Estimated by a model fitted to DFT

[estimated r2SCAN+rVV10] C15 PrPt2(110) covered by cubic VH2(111): work of separation per unit area = 2.44 J/m^2
[estimated r2SCAN+rVV10] cubic LaRh2(110) covered by cubic ZrMo2(110): work of separation per unit area = 4.95 J/m^2
[estimated r2SCAN+rVV10] P63mc ZnS(0001)A [4H polytype] on P-3m1 HfS2(0001): work of separation per unit area = 0.1 J/m^2
[estimated r2SCAN+rVV10] cubic InSb(110) covered by tetragonal InGaP2(100) [zincblende (110)]: work of separation per unit area = 0.65 J/m^2
[estimated r2SCAN+rVV10] I4/mcm Cr5B3(101) on P4/mmm FePt(100): work of separation per unit area = 5.08 J/m^2
[estimated r2SCAN+rVV10] rhombohedral Th3N4(0001) covered by trigonal CaMg2As2(0001): work of separation per unit area = 1.05 J/m^2
[estimated r2SCAN+rVV10] face-centered cubic Th(111) covered by hexagonal Hf5Ge3(10-10): work of separation per unit area = 2.96 J/m^2
[estimated r2SCAN+rVV10] cubic CoSi(110) covered by CsCl-type TiRe(110): work of separation per unit area = 4.93 J/m^2